Machine-learning estimates, not calculations

## monoclinic hafnium dioxide [P2<sub>1</sub>/c], S<sub>O</sub>–C<sub>i</sub> center
ML-predicted HSE06 hybrid DFT results
pair binding energy for (S<sub>O</sub>–C<sub>i</sub>)′′ formed from S<sub>O</sub><sup>×</sup> + C<sub>i</sub>′′ (isolated defects minus complex): 0.68 eV

## sapphire (aluminium oxide), Sn<sub>Al</sub>–O<sub>i</sub> center
ML-HSE06 hybrid DFT results
pair binding energy for Fermi energy at the valence band edge (isolated defects minus complex): -0.44 eV

## h-boron nitride [P6<sub>3</sub>/mmc], Mg<sub>B</sub>–V<sub>B</sub> center
estimated HSE06 hybrid DFT results
pair binding energy for (Mg<sub>B</sub>–V<sub>B</sub>)′′′ formed from Mg<sub>B</sub>′ + V<sub>B</sub>′′ (isolated defects minus complex): 0.4 eV

## diamond-cubic germanium, In<sub>Ge</sub>–Te<sub>Ge</sub> center
ML-estimated HSE06 hybrid DFT results
pair binding energy for (In<sub>Ge</sub>–Te<sub>Ge</sub>)<sup>•</sup> formed from In<sub>Ge</sub>′ + Te<sub>Ge</sub><sup>••</sup> (isolated defects minus complex): 0.89 eV